Q: What does ML-HSE06 + SOC give for the CdTe0.3125S0.6875/Zn0.0625Cd0.375Mg0.5625S interface on GaAs(001) (remark: this method failed a lab check)?
A: The VBM of the first layer relative to the second layer is 1.52 eV.

Task: estimate the ML-r²SCAN+rVV10 result for ruthenium dissolved at low concentration in Bi (R-3m).
Answer: solution energy relative to the elemental solute 2.42 eV

Q: What does ML-r²SCAN+rVV10 with HSE06 band edges give for PtTe2 monolayer/As(0001) (remark: this method failed a lab check)?
A: The Schottky barrier height for electrons is 0.44 eV.

Q: What does ML-r²SCAN+rVV10 with HSE06 band edges give for tetragonal CuGaSe2(101) with an orthorhombic GdGaO3(100) overlayer (remark: 4f levels left out)?
A: The VBM of the film relative to the substrate is -3.09 eV.

Q: What does ML-r²SCAN+rVV10 give for Ag2OsCl6 (R-3)?
A: The electron band mass is 5.4 m_0.

Q: What does an ML model of a dielectric-dependent hybrid + SOC give for Sr0.5Pb0.5Zr0.25Hf0.75O3/BiScO3 on BiScO3(001) (remark: this method failed a lab check)?
A: The VBM of the first layer relative to the second layer is 0.03 eV.

Task: estimate the ML-r²SCAN result for Pt7Cu in contact with Cd2SeTe(001).
Answer: interface energy 0.65 J m⁻²

Q: What does ML-r²SCAN, without spin-orbit coupling, over all directions give for Ta2MoN5 (P2/c)?
A: The electron band mass is 1.14 m_0.